Provenance: each value below was estimated by a machine-learned model emulating the named method, and none was calculated or measured. Some random noise has been added.

With exchange and correlation described by estimated r2SCAN meta-GGA, the minimum segregation energy (interface minus semiconductor interior, at the most favourable site) for one copper atom in an interstitial position at the interface between ZrVSi and silicon (001) (remark: an idealized interface) is -0.7 eV.
Applied to interstitial Cr next to interstitial Ta in wurtzite AlN (P63mc), estimated HSE06 hybrid DFT gives the binding energy of the complex for neutral defects (positive means attraction) as 2.1 eV.
Note that the estimated HSE06 hybrid DFT pair binding energy (energy cost of separating the pair) for neutral defects for the Re-vacancy pair (ReIn–VGa) in CuAu-I ordered GaInAs2 (compositionally ordered alloy) is 0.5 eV.
The estimated HSE06 hybrid DFT prediction for the complex binding energy (neutral pair from neutral constituents, positive if bound) of the Ag-Au pair (Ag_i–Au_i) in α-germanium is about 1.5 eV.
Q: What is the estimated r2SCAN meta-GGA relaxed separation energy per unit area for the molybdenum (110)/Sr-terminated strontium zirconate (101) (orthorhombic perovskite structure) stack with aluminum at 6.0 atoms per nm² between the layers (remark: not checked against measurements)? A: 1.87 J m⁻².
The estimated r2SCAN meta-GGA prediction for the segregation energy (negative when the best interface site is more stable than a site inside the semiconductor) of boron on a host lattice site placed at the platinum (fcc)-on-silicon (111) interface (remark: an idealized interface) is -0.28 eV.
Note on iridium (111) bonded to niobium pentoxide (110) (B-type pentoxide structure) with fluorine at a coverage of 0.83 ML in between (remark: this method failed a lab check: a work of adhesion's change between two substrates): relaxed work of separation with estimated r2SCAN+rVV10 is 0.9 J m⁻².
